- LaNiPt<sub>2</sub>Si (space group P4/nmm): ML-DFT (r2SCAN) C33 224 GPa
- Cu<sub>2</sub>TiZn (space group P4/mmm): ML-DFT (r2SCAN) C33 167 GPa